Q: What does ML-r2SCAN give for Sr₂CdO₃ (#15)?
A: The effective hole mass is 2.43 m₀.

Task: estimate the ML-DD-RSH-CAM result for a P atom occupying a S lattice site in scandium(III) sulfide (#12) (remark: further charges may be stable).
Answer: trap level E_t − E_v (-/0) 1.08 eV

Q: What does ML-r²SCAN+rVV10 give for bilayer GeTe2S6 (remark: this method failed a lab check)?
A: The separation work is 0.275 J m-2.

Task: estimate the ML-r²SCAN+rVV10 with HSE06 band edges result for a Mg atom occupying a Cu lattice site in Ce₂CuGaSe₅ (#36) (remark: further charges may be stable).
Answer: trap level E_t − E_v (0/+) 1.44 eV